Machine-learning estimates, not calculations

monoclinic hafnium oxide, complex formed by interstitial oxygen and oxygen-site phosphorus (O_{i}–P_{O}) by ML-estimated hybrid DFT (HSE06) (remark: shallow levels aren't counted) -> (-/3-) defect level above the top of the valence band 3.53 eV
monoclinic ZrO2 (P21/c), Li on Zr's site next to W on Zr's site by surrogate hybrid DFT (HSE06) -> binding energy for Li_{Zr}^× + W_{Zr}^•• → (Li_{Zr}–W_{Zr})^•• (positive if bound) 0.4 eV